{"formula": "monoclinic manganese scandium selenide MnSc4Se7", "sg": "Cm, No. 8", "case": "scandium self-interstitial (Sc_i)", "xc": "ML-DFT-HSE06", "remark": "further charges may be stable", "transition level ε(+/0) measured from the VBM [eV]": 1.33}
{"formula": "tetragonal K2PdSi5S12 (211)", "sg": "I4/mcm, No. 140", "xc": "ML-r2SCAN+rVV10", "surface formation energy [J m-2]": 0.18}
{"formula": "GaTiN2", "sg": "P3m1", "case": "(11-20) surface", "xc": "ML-DFT-r2SCAN", "workfunction [eV]": 3.68}
{"formula": "interface of β-(AlxIn1−x)2O3 (x = 0.75) with β-(AlxGa1−x)2O3 (x = 0.75), strained to β-Ga2O3 (010)", "xc": "an ML model of a dielectric-dependent hybrid + SOC", "remark": "this method failed a lab check", "valence band offset ΔEv (positive if lower in the second layer) [eV]": -0.12}
{"formula": "Ba3PtSe2", "sg": "Immm", "case": "(001) surface, from the bulk band edges", "xc": "ML-r2SCAN+rVV10", "VBM depth below vacuum [eV]": 4.36}
{"formula": "Mg3Mn12ZnCdO27", "sg": "P1", "xc": "ML-DFT-r2SCAN", "electronic part of the relative permittivity (εel)": 5.33}
{"formula": "hexagonal LaTa3W3MoS14 (31-40)", "sg": "P63/m, No. 176", "case": "from the bulk band edges", "xc": "ML-DFT-r2SCAN", "VBM depth below vacuum [eV]": 5.00}
{"formula": "cubic zinc iron oxide ZnFe2O4", "sg": "Fd-3m, No. 227", "case": "neutral zinc vacancy (VZn), Zn-rich limit", "xc": "ML-r2SCAN+U", "E_form [eV]": 5.77}
{"formula": "tetragonal intermetallic Ti2MoCu3", "sg": "P4/mmm, No. 123", "xc": "ML-DFT-r2SCAN", "bulk modulus B [GPa]": 161}
{"formula": "amorphous Ca0.9Hf0.1O1.1 on SiGe", "xc": "ML-r2SCAN with hybrid band edges", "remark": "a learned potential made the glass; this method failed a lab check", "conduction band discontinuity (insulator relative to the semiconductor) [eV]": 1.57}
{"formula": "amorphous Ag6Se94", "xc": "ML-r2SCAN+rVV10", "remark": "a learned potential made the glass", "elastic modulus (E) [GPa]": 14.9}
{"formula": "FeSe2", "sg": "Pnnm", "case": "Sb on Se's site", "xc": "ML-DFT-HSE06", "remark": "further charges may be stable", "acceptor ionization energy (0/-) [eV]": 0.69}
{"formula": "Ti3GdIr2O9", "sg": "P63/mmc", "case": "neutral Ti vacancy, Ti-rich", "xc": "ML-DFT-r2SCAN", "E_form [eV]": 5.14}
{"formula": "melt-quenched amorphous Te-Sb-Ge (33 at.% Sb and 32 at.% Ge, balance Te)", "xc": "ML-r2SCAN+rVV10", "remark": "a learned potential made the glass", "E_form [eV per atom]": 0.10}
{"formula": "CdSO3", "sg": "P21/c", "xc": "ML-DFT-r2SCAN", "bulk modulus B [GPa]": 50.5}
{"formula": "La2Pd4AuSb3", "sg": "P-4m2", "case": "(210) surface", "xc": "ML-DFT-PBEsol", "surface formation energy [J m-2]": 1.02}
{"formula": "Cs3In2Sb3", "sg": "Cmcm", "xc": "ML-r2SCAN+rVV10", "bulk modulus B [GPa]": 18.2}
{"formula": "tetragonal intermetallic Mn2LaBi", "sg": "P4/mmm, No. 123", "xc": "ML-DFT-r2SCAN", "E_form [eV per atom]": -0.30}
{"formula": "double perovskite Sr2FeSbO6", "sg": "P21/c, No. 14", "case": "oxygen vacancy (VO)", "xc": "ML-r2SCAN with HSE06 band edges", "remark": "further charges may be stable", "transition level ε(+/0) measured from the VBM [eV]": 2.11}
{"formula": "melt-quenched amorphous aluminum zirconium tantalum oxide (Al0.59Zr0.32Ta0.09O1.75)", "xc": "ML-r2SCAN with HSE06's shift", "remark": "a learned potential made the glass; this method failed a lab check", "predicted Tauc-plot optical bandgap [eV]": 5.21}
{"formula": "TiO2(110) (rutile structure)/AgMg(110) interface", "xc": "ML-r2SCAN+rVV10 with HSE06 band edges", "electron barrier height [eV]": 0.40}
{"formula": "Pca21 HfO2(110) on I-42d AgInTe2(110)", "xc": "ML-r2SCAN+rVV10 with HSE06 band edges", "valence band offset ΔEv (positive if lower in the substrate) [eV]": -2.97}
{"formula": "CdTe(110) covered by VIr", "xc": "ML-r2SCAN with HSE06 band edges", "remark": "this method failed a lab check", "electron barrier height [eV]": 0.04}
{"formula": "tetragonal calcium zirconium oxide Ca2ZrO4", "sg": "P42/ncm, No. 138", "case": "copper replacing calcium (CuCa)", "xc": "an ML model of the study of a defect (r2SCAN, against HSE06's band edges, with one trapped carrier's self-interaction removed)", "remark": "further charges may be stable", "E_form (mid-gap Fermi level, growth conditions favoring the defect) [eV]": 0.92}